Machine-learning estimates, not calculations

Crystal; Symmetry; Case; Method; Remark; Result
β-Si3N4; P63/m; nearest-neighbor As_Si–Ge_Si pair; ML-predicted HSE06 hybrid DFT; shallow levels aren't counted; (−3/−1) level relative to the valence band maximum 5.04 eV
4H-SiC; -; nearest-neighbor Au_Si–Bi_Si pair; estimated HSE06 hybrid DFT; shallow levels aren't counted; (0/+1) level relative to the valence band maximum 0.42 eV
rutile TiO2; -; nearest-neighbor Ni_Ti–C_i pair; ML-HSE06 hybrid DFT; shallow levels aren't counted; (−1/0) level relative to the valence band maximum 2.52 eV
monoclinic Ga2O3; -; nearest-neighbor Ca_Ga–I_O pair; ML-estimated HSE06 hybrid DFT; shallow levels aren't counted; (0/+1) level relative to the valence band maximum 1.13 eV
Ge; -; nearest-neighbor As_Ge–Te_Ge pair; estimated HSE06 hybrid DFT; shallow levels aren't counted; (+2/+3) level relative to the valence band maximum 0.14 eV
2H-WS2; P63/mmc; Ag on W's site next to interstitial Na; estimated HSE06 hybrid DFT; shallow levels aren't counted; (−2/−1) level relative to the valence band maximum 0.85 eV
zircon-type HfSiO4; -; nearest-neighbor Ni_Hf–V_O pair; surrogate HSE06 hybrid DFT; shallow levels aren't counted; (−5/−3) level relative to the valence band maximum 7.08 eV
BN; F-43m; nearest-neighbor Hf_B–Ni_B pair; ML-estimated HSE06 hybrid DFT; shallow levels aren't counted; (0/+1) level relative to the valence band maximum 1.12 eV
ordered Hf0.5Zr0.5O2; Pc; nearest-neighbor C_O–Ta_Zr pair, an ordered alloy; ML-HSE06 hybrid DFT; shallow levels aren't counted; (−3/−1) level relative to the valence band maximum 5.31 eV
alpha-quartz SiO2; P3221; nearest-neighbor Ga_Si–Re_Si pair; surrogate HSE06 hybrid DFT; shallow levels aren't counted; (−1/0) level relative to the valence band maximum 5.31 eV
AlN; -; nearest-neighbor Mn_Al–N_i pair; estimated HSE06 hybrid DFT; shallow levels aren't counted; (−2/−1) level relative to the valence band maximum 3.85 eV
cubic CaF2; -; nearest-neighbor Sb_Ca–Cu_i pair; surrogate HSE06 hybrid DFT; shallow levels aren't counted; (−4/−2) level relative to the valence band maximum 9.19 eV
α-SnO; P4/nmm; nearest-neighbor S_O–V_Sn pair; estimated HSE06 hybrid DFT; shallow levels aren't counted; (−1/0) level relative to the valence band maximum 0.36 eV
diamond cubic Si; Fd-3m; Pd on Si's site next to interstitial Mn; ML-predicted HSE06 hybrid DFT; shallow levels aren't counted; (−1/0) level relative to the valence band maximum 0.99 eV
α-Al2O3; R-3c; Re on Al's site next to interstitial Cl; estimated HSE06 hybrid DFT; shallow levels aren't counted; (−2/−1) level relative to the valence band maximum 6.97 eV
MgO; -; nearest-neighbor Te_O–V_Mg pair; ML-HSE06 hybrid DFT; shallow levels aren't counted; (−2/−1) level relative to the valence band maximum 2.98 eV
GaN; -; nearest-neighbor Fe_i–H_i pair; estimated HSE06 hybrid DFT; shallow levels aren't counted; (0/+1) level relative to the valence band maximum 2.36 eV
monoclinic HfO2; P21/c; nearest-neighbor I_O–V_Hf pair; ML-estimated HSE06 hybrid DFT; shallow levels aren't counted; (−1/+1) level relative to the valence band maximum 2.23 eV
C-type Y2O3; -; nearest-neighbor Cl_O–N_O pair; ML-predicted HSE06 hybrid DFT; shallow levels aren't counted; (+4/+5) level relative to the valence band maximum 0.95 eV
monoclinic ZrO2; -; nearest-neighbor B_Zr–Cl_O pair; ML-HSE06 hybrid DFT; shallow levels aren't counted; (+2/+4) level relative to the valence band maximum 0.75 eV